Learned estimates of DFT results for materials that may not exist (not first-principles results):

- ScCo₄Ga₃ (P4/mmm, #123): ML-r2SCAN intraband plasma frequency 3.3 eV
- B₄₀H₂₉C₂₅Zr₆ glass (1.457 g/cm3): ML-r2SCAN (remark: a learned potential made the glass) DC dielectric constant 8
- amorphous Al60Mg30Cs10 oxynitride with 38% N: ML-r2SCAN (remark: a learned potential made the glass) formation energy -2.2 eV per atom
- SrMgF4 (Cmc21), Pd on F's site, in the growth that favours it most: ML-r²SCAN with HSE06 band edges (remark: further charges may be stable) formation energy (EF = Eg/2) 2.6 eV
- In0.5625Ga0.4375As/In0.375Al0.5Ga0.125As on GaSb(001): ML-HSE06+SOC (remark: this method failed a lab check) ΔEv (first layer relative to the second layer) 0.2 eV
- HfTaN (C2/m, #12): ML-r2SCAN B0 245 GPa
- Ac3La2Y3TeSe3O12 (P4mm): ML-r2SCAN hole effective mass mp* 1.0 m_0
- In₀.₁₈₇₅Ga₀.₈₁₂₅As₀.₆₈₇₅P₀.₃₁₂₅/In₀.₁₂₅Ga₀.₈₇₅As heterojunction, pseudomorphic on GaAs(001): ML-HSE06+SOC (remark: this method failed a lab check) ΔEc (second layer relative to the first layer) -0.1 eV
- PbRh3O7 (C2221), (001) surface: ML-r2SCAN surface formation energy 1.0 J/m2
- Ge2TeS (Pm), interstitial Te, in the growth that favours it most: ML-r²SCAN+rVV10 with HSE06 band edges (remark: further charges may be stable) formation energy (EF = Eg/2) 1.8 eV
- Si₀.₈₃B₀.₁₇O₀.₉₂N₀.₆₆ glass: ML-r²SCAN with HSE06's shift (remark: a learned potential made the glass; this method failed a lab check) predicted Tauc gap 5.2 eV
- Ba₂GeSe (I4₁/amd, #141): ML-r2SCAN predicted Eg 0.0 eV
- KMg16Cd15Te31I (Cm): ML-HSEsol predicted Eg 2.2 eV
- Na₂Ti₄O₉ (C2/m, #12): ML-r2SCAN CBM effective mass 4 m_0
- Mg₃IrO₅ (P-42₁m, #113): ML-r2SCAN B0 167 GPa
- V₄SnSe₈ (F-43m, #216): ML-r2SCAN shear modulus G 30 GPa
- TlCuPSe₃ (P2₁/c, #14): ML-r²SCAN+rVV10 heat of formation -0.3 eV per atom
- trigonal GaPO₄(10-12)/low-pressure Mg₃BN₃(10-10) interface: ML-r²SCAN+rVV10 with HSE06 band edges ΔEv (film relative to the substrate) -3.6 eV
- Al₀.₉₃Zr₀.₀₇O₀.₄₃N₀.₇₄ glass: ML-r²SCAN+rVV10 (remark: a learned potential made the glass) Young's modulus of elasticity 203 GPa
- Se₃₆Ge₃₃Si₁₆Te₁₅ glass: ML-r²SCAN+D3 (remark: a learned potential made the glass) formation energy -0.1 eV per atom
- ScBiSe₃ (C2/c, #15), H in an interstitial position, in the growth that favours it most: ML-r²SCAN+rVV10 with HSE06 band edges (remark: further charges may be stable) formation energy (EF = Eg/2) 1.3 eV
- K₆MgAu₈(1 1 0) slab (Immm, #71): ML-r²SCAN+rVV10 work function Φ 2.3 eV
- KZnPO₄ (P2₁/c, #14), Zn self-interstitial: ML-r²SCAN with HSE06 band edges (remark: further charges may be stable) ε(+/0) − Ev 3.2 eV
- Ga in Cu at 900 K: ML-r2SCAN grain boundary segregation free energy -0.2 eV
- PdCrTeO₆ (P4₂nm, #102): ML-r²SCAN+U predicted Eg 0.1 eV
- SnO(SeO₄) (Cmmm, #65), (1 1 0) face, from the bulk band edges: ML-r2SCAN ionisation energy 9.7 eV
- HfPd₆Au₂ (Cc, #9): ML-r2SCAN shear modulus G 57 GPa
- RbLiCdCl₄ (P2₁/m, #11): ML-HSE06 predicted Eg 5.2 eV
- Sr6Mn2Ga3Ni3 (R3m): ML-r²SCAN+rVV10 intraband plasma frequency 2.0 eV
- Au₄InSn₂Bi(3 0 1) slab (I4/mmm, #139): ML-r2SCAN work function Φ 4.3 eV
- Ti₂NbO₂Os(10-12) slab (P3₁21, #152): ML-r2SCAN surface formation energy 1.9 J/m2
- R-3c LaCuO3(01-12) on P63mc InN(0001)A: ML-r²SCAN+rVV10 with HSE06 band edges (remark: this method failed a lab check) n-type Schottky barrier -0.3 eV